{"formula": "Ga2WN4", "sg": "P2/c, #13", "xc": "ML-r2SCAN+rVV10 shifted to the HSE06 gap", "maximum theoretical PV efficiency for a 0.5-micrometer-thick absorber (direct absorption only) [%]": 4}
{"formula": "Ni8Zn", "sg": "I4/mmm, #139", "xc": "ML-r2SCAN meta-GGA", "ε_2^inter(1.5 eV)": 27}
{"formula": "SrAu3Al3", "sg": "Pmmn, #59", "xc": "ML-r2SCAN meta-GGA", "electronic DOS at the Fermi energy [per eV per atom]": 0.33}
{"formula": "ZnSe", "sg": "F-43m, #216", "case": "substitutional fluorine impurity at the selenium site, optimal growth conditions for forming the defect", "xc": "ML-r2SCAN with HSE06 band edges", "remark": "further charges may be stable", "charge-state +1 formation energy (E_F at the VB maximum) [eV]": 0.0}
{"formula": "LaScO3", "sg": "R3c, #161", "xc": "ML-r2SCAN meta-GGA", "first-moment Debye temperature [K]": 589}
{"formula": "RbMoCl6", "sg": "R3m, #160", "xc": "ML-r2SCAN+U+rVV10", "total magnon bandwidth W_mag [meV]": 11}
{"formula": "amorphous Sb56Ge18Se26", "xc": "ML-r2SCAN+rVV10", "remark": "a learned potential made the glass", "mean nearest-neighbour bond distance [angstrom]": 2.72}
{"formula": "La2P4O13", "sg": "R3m, #160", "xc": "ML-r2SCAN meta-GGA", "net spin moment [μB/atom]": 0.00}